formula	space group	system	method	result
Li2CdFe4NiCl12F4	P-1	-	ML-DFT-HSE06	estimated electronic band gap 1.82 eV
HfSc4TiSi4	P4/m	(201) surface	ML-DFT-r2SCAN	γ_surf 1.71 J m-2